Machine-learning estimates, not calculations

Q: What does estimated r2SCAN+rVV10 give for F-43m BeSe(111)A on F-43m ZnS(111)A?
A: The interfacial work of separation is 1.13 J/m².

Q: What does estimated r2SCAN+rVV10 give for the δ-TaNi3 (010)/Cu3Au-type NbIr3 (100) interface?
A: The interfacial work of separation is 5.2 J/m².

Q: What does estimated r2SCAN+rVV10 give for the monoclinic Ba2ZnO3 (001)/orthorhombic SiSe2 (110) interface?
A: The interfacial work of separation is 0.4 J/m².

Q: What does estimated r2SCAN+rVV10 give for the tetragonal TaO2 (100)/rhombohedral ZnGeO3 (0001) interface (remark: this method failed a lab check: work of separation)?
A: The interfacial work of separation is 0.58 J/m².

Q: What does estimated r2SCAN+rVV10 give for Fm-3m NbC(100) on I-42d CuAlTe2(001) (remark: this method failed a lab check: work of separation)?
A: The interfacial work of separation is 0.55 J/m².

Task: estimate the estimated r2SCAN+rVV10 result for Cc Cu2SiS3(010) on I-42m Cu2ZnGeS4(103).
Answer: interfacial work of separation 0.77 J/m²

Q: What does estimated r2SCAN+rVV10 give for the cubic Pd3Sn (111)/inverse perovskite Ti3InN (100) interface?
A: The interfacial work of separation is 3.06 J/m².

Task: estimate the estimated r2SCAN+rVV10 result for the tetragonal Y2BiO2 (103)/tetragonal TaP (103) interface.
Answer: interfacial work of separation 1.18 J/m²

Q: What does estimated r2SCAN+rVV10 give for the tetragonal YSi2 (001)/hexagonal NiSb (0001) interface?
A: The interfacial work of separation is 3.25 J/m².

Task: estimate the estimated r2SCAN+rVV10 result for the cubic Fe (110)/orthorhombic Ba2ZnBi2 (010) interface (remark: this method failed a lab check: work of separation).
Answer: interfacial work of separation 1.51 J/m²

Q: What does estimated r2SCAN+rVV10 give for the antifluorite Ir2P (111)/orthorhombic CsS (010) interface (remark: this method failed a lab check: work of separation)?
A: The interfacial work of separation is 1.01 J/m².

Task: estimate the estimated r2SCAN+rVV10 result for P4/mmm MnPt(101) on Pn-3m Ag2O(110) (remark: this method failed a lab check: work of separation).
Answer: interfacial work of separation 2.61 J/m²

Task: estimate the estimated r2SCAN+rVV10 result for the orthorhombic SnS (100)/rhombohedral Sr2NBr (10-14) interface.
Answer: interfacial work of separation 0.8 J/m²

Q: What does estimated r2SCAN+rVV10 give for I-42d AgAlTe2(110) on Fm-3m KCl(110)?
A: The interfacial work of separation is 0.53 J/m².

Task: estimate the estimated r2SCAN+rVV10 result for the rhombohedral SrSn2As2 (0001)/rutile-type RuO2 (110) interface.
Answer: interfacial work of separation 1.12 J/m²

Task: estimate the estimated r2SCAN+rVV10 result for the body-centered tetragonal Pa (101)/orthorhombic TiSi (001) interface.
Answer: interfacial work of separation 3.58 J/m²

Q: What does estimated r2SCAN+rVV10 give for the hexagonal Mg (0001)/tetragonal AlInP2 (100) [zincblende (110)] interface (remark: this method failed a lab check: work of separation)?
A: The interfacial work of separation is 1.11 J/m².

Q: What does estimated r2SCAN+rVV10 give for the tetragonal Ta2Se (001)/face-centered cubic Pt (111) interface?
A: The interfacial work of separation is 1.51 J/m².

Task: estimate the estimated r2SCAN+rVV10 result for the rhombohedral Y2C (0001)/marcasite-type NiSb2 (101) interface.
Answer: interfacial work of separation 2.63 J/m²

Task: estimate the estimated r2SCAN+rVV10 result for the delafossite PtCoO2 (11-20)/trigonal Ag2F (01-11) interface.
Answer: interfacial work of separation 1.95 J/m²

Task: estimate the estimated r2SCAN+rVV10 result for the cubic SrPd2 (100)/tetragonal Zr3Te (100) interface.
Answer: interfacial work of separation 2.76 J/m²

Q: What does estimated r2SCAN+rVV10 give for the rhombohedral InBO3 (10-14)/rhombohedral CaMgC2O6 (10-14) interface?
A: The interfacial work of separation is 1.63 J/m².

Task: estimate the estimated r2SCAN+rVV10 result for the anti-K2NiF4-type Ca4Bi2O (001)/cubic pyrochlore Ca2Ta2O7 (100) interface.
Answer: interfacial work of separation 0.98 J/m²

Q: What does estimated r2SCAN+rVV10 give for the FeB-type TiB (001)/inverse perovskite Ti3AlN (110) interface?
A: The interfacial work of separation is 5.61 J/m².

Task: estimate the estimated r2SCAN+rVV10 result for the orthorhombic Ag3PS4 (100)/β-BiF3 (010) interface.
Answer: interfacial work of separation 0.36 J/m²

Task: estimate the estimated r2SCAN+rVV10 result for the orthorhombic PtSi (100)/rhombohedral double perovskite Ba2BiSbO6 (10-11) interface (remark: this method failed a lab check: work of separation).
Answer: interfacial work of separation 1.7 J/m²

Task: estimate the estimated r2SCAN+rVV10 result for Cmc21 Cs2Se3(110) on Immm LiC(011).
Answer: interfacial work of separation 0.26 J/m²

Task: estimate the estimated r2SCAN+rVV10 result for the cubic ZrB12 (110)/orthorhombic CuSe2 (010) interface.
Answer: interfacial work of separation 1.99 J/m²

Task: estimate the estimated r2SCAN+rVV10 result for the rhombohedral Bi2Se3 (0001)/orthorhombic Ag2BaSnS4 (010) interface.
Answer: interfacial work of separation 0.24 J/m²

Q: What does estimated r2SCAN+rVV10 give for I4/mmm Pa(110) on Cmcm ZrSi(001)?
A: The interfacial work of separation is 3.28 J/m².

Q: What does estimated r2SCAN+rVV10 give for P-6m2 NbN(10-10) on Pm-3m Pd3Sn(100)?
A: The interfacial work of separation is 2.45 J/m².

Q: What does estimated r2SCAN+rVV10 give for Ibam Ba2ZnSb2(110) on R-3m CuInO2(01-12)?
A: The interfacial work of separation is 0.68 J/m².